Estimates for ideal, clean interfaces

{"compound": "V3S(110) [I-42m]/LuNbO4(110) [C2/c]", "method": "ML-predicted r2SCAN+rVV10", "remark": "this method failed a lab check: work of separation", "ideal work of separation (W_sep) [J m⁻²]": 1.51}
{"compound": "ThRh3(110) [Pm-3m]/W(110) [Im-3m]", "method": "ML-predicted r2SCAN+rVV10", "ideal work of separation (W_sep) [J m⁻²]": 5.12}
{"compound": "MoS2(0001) [P63/mmc]/CaS(100) [Fm-3m]", "method": "ML-predicted r2SCAN+rVV10", "ideal work of separation (W_sep) [J m⁻²]": 0.33}
{"compound": "KrF2(112) [I4/mmm]/CsF(110) [Fm-3m]", "method": "ML-predicted r2SCAN+rVV10", "ideal work of separation (W_sep) [J m⁻²]": 0.46}